These calculated values have been blurred a little, so none is exact.

Turning to the chlorine–fluorine complex (Cl(O)–F(O)) in α-Al2O3 (remark: the host may rearrange around Cl_O(-1)), the approximate HSE06 association energy for Cl(O)^{-1} + F(O)^{-1} -> (Cl(O)–F(O))^{-2} (positive if bound) amounts to 1.3 eV.
Approximate HSE06 (0/-1) CTL below the CBM for Nb on Mo's site next to a vacancy of Mo in 2H-MoS2 (P63/mmc): about 1.9 eV.
The approximate HSE06 prediction for the association energy for neutral pair from neutral constituents (positive if bound) of the chlorine–vacancy complex (Cl(Te)–Va(Zn)) in ZnTe is 3.02 eV.
The approximate r2SCAN data give the interfacial segregation energy relative to bulk AlN for H_i at the AlN/GaN(0001) heterointerface (2.85 × 10¹⁴ atoms per square centimeter) as about 0.0 eV.
Approximate HSE06 association energy for Hf(In)^{+1} + Va(O)^{+1} + e⁻ -> (Hf(In)–Va(O))^{+1} (positive if bound) for the hafnium–vacancy complex (Hf(In)–Va(O)) in bixbyite In2O3 (Ia-3, No. 206): -0.69 eV.
We consider Zn substituting for Ga or In at the In0.5Ga0.5As/InP(001) interface (0.72 × 10¹⁴ atoms per square centimeter), for which the approximate r2SCAN interfacial segregation energy relative to bulk In0.5Ga0.5As is 0.0 eV.
